Estimated by a model fitted to DFT

HZO [Pc, #7], B$_{Hf}$–F$_{O}$ complex, an ordered alloy
functional: estimated HSE06
pairing energy for (B$_{Hf}$–F$_{O}$)$^{2+}$ from B$_{Hf}^{+}$ + F$_{O}^{+}$ (> 0 is attractive): 0.56 eV

α-Al2O3 [R-3c], vacancy of Al next to interstitial K
functional: surrogate HSE06
pairing energy for neutral pair from neutral constituents (> 0 is attractive): 9.02 eV

zincblende gallium antimonide, O$_{Sb}$–Si$_{Ga}$ complex
functional: ML-predicted HSE06
pairing energy for (O$_{Sb}$–Si$_{Ga}$)$^{0}$ from O$_{Sb}^{-}$ + Si$_{Ga}^{+}$ (> 0 is attractive): 0.76 eV

B4 zinc oxide, Br$_{O}$–Cd$_{Zn}$ complex
functional: surrogate HSE06
pairing energy for (Br$_{O}$–Cd$_{Zn}$)$^{+}$ from Br$_{O}^{+}$ + Cd$_{Zn}^{0}$ (> 0 is attractive): 0 eV

fluorite ceria, Cl$_{O}$–P$_{O}$ complex
functional: estimated HSE06
pairing energy for neutral pair from neutral constituents (> 0 is attractive): 1.97 eV

diamond cubic silicon [Fd$\bar{3}$m, #227], Al$_{Si}$–Va$_{Si}$ complex
functional: ML-estimated HSE06
pairing energy for (Al$_{Si}$–Va$_{Si}$)$^{0}$ from Al$_{Si}^{-}$ + Va$_{Si}^{+}$ (> 0 is attractive): 1.61 eV

IGZO [P2/m, #10], As$_{O}$–Sn$_{Zn}$ complex, an ordered alloy
functional: ML-predicted HSE06
pairing energy for (As$_{O}$–Sn$_{Zn}$)$^{7+}$ from As$_{O}^{5+}$ + Sn$_{Zn}^{2+}$ (> 0 is attractive): -2.76 eV

bixbyite indium oxide [Ia$\bar{3}$, #206], substitutional P on the O site paired with vanadium in an interstitial position
functional: ML-estimated HSE06
pairing energy for (P$_{O}$–vanadium$_{i}$)$^{+}$ from P$_{O}^{-}$ + vanadium$_{i}^{2+}$ (> 0 is attractive): 1.27 eV